# Learned estimates of DFT results for possibly hypothetical materials (not calculations)

With ML-r2SCAN, we obtain for ScInIrO₆ (space group No. 163) an optical permittivity ε_opt of 8.4.
Calculations on Al₃Cu₂Si₂ (space group No. 166) with ML-r2SCAN yield a ħω_p of 6.51 eV.
Calculations on PtF₂ (space group No. 63) with ML-r2SCAN+rVV10 yield a bulk modulus K of 43.0 GPa.
Calculations on Ba(SeH)Br·4H₂O (space group No. 2) with ML-HSE06 yield a predicted bandgap energy of 4.61 eV.
With ML-r2SCAN, we obtain for the Au₃Zn/GaAs(001) contact an areal energy density of the interface of 0.61 J m⁻².
With ML-r2SCAN, we obtain for the (311) surface of Sr2(O2)2·H2O (space group Fmm2) a VBM depth below vacuum of 4.52 eV.
With ML-r2SCAN+U, we obtain for Co₄NiBi₆S₁₂O₂ (space group No. 33) (300 K) a κL (isotopically pure) of 0.91 W m⁻¹ K⁻¹.
With ML-r2SCAN+U, we obtain for Rb₄CdCuNi₆F₂₀ (space group No. 12) a predicted bandgap energy of 2.26 eV.
With ML-r2SCAN, we obtain for cobalt-zinc-boron glass (68 at.% Co, 9 at.% Zn and 23 at.% B) (remark: a learned potential made the glass; the modulus is about 15% above a fully relaxed glass's) a Young's modulus of 172 GPa.
With ML-r2SCAN+U+rVV10, we obtain for Fr₂KMo₃F₁₂ (space group No. 166) a formation energy of -2.89 eV/atom.
With ML-r2SCAN with hybrid band edges, we obtain for the a-Y₀.₆Mg₀.₄O₁.₃/ML MoS₂ heterojunction (remark: a learned potential made the glass; this method failed a lab check) a ΔEc (Y₀.₆Mg₀.₄O₁.₃ relative to MoS₂) of 3.36 eV.
Calculations on a ScPt₂In₂(001) slab (space group No. 59) with ML-r2SCAN yield an E_surf of 1.06 J m⁻².
With ML-r2SCAN, we obtain for Zr8NIn2 (space group C2/m) a formation energy of -0.49 eV/atom.
Calculations on PbSn₃Nb₄O₁₂F₄ (space group No. 13) with ML-r2SCAN+rVV10 yield a bulk modulus K of 63 GPa.
With ML-r2SCAN, we obtain for Al₁₉.₆Si₁₆.₈Sc₂.₄Ti₁.₂O₄₂N₁₈ glass (remark: a learned potential made the glass) a per-atom formation energy of -2.45 eV/atom.
With ML-r2SCAN with HSE06 band edges, we obtain for the YCu₅/Si(110) contact, with Li segregation (remark: this method failed a lab check) an n-type Schottky barrier of 0.40 eV.